ML-DFT (r2SCAN) predicts that Ga2In2Au7Ag (space group I4/mmm, tetragonal) has a plasmonic quality −ε1/ε2 at 633 nm of 1.5.
ML-DFT (r2SCAN) gives MgCuRh (space group P-62m, hexagonal) a plasmonic quality −ε1/ε2 at 633 nm of 0.3.
ML-DFT (r2SCAN) gives Zr4Mn4ZnH2Pt (space group Cmmm, orthorhombic) a plasmonic quality −ε1/ε2 at 633 nm of 0.1.
ML-DFT (r2SCAN) predicts that Zr6Pr (space group Pm-3m, cubic) has a plasmonic quality −ε1/ε2 at 633 nm of 0.3.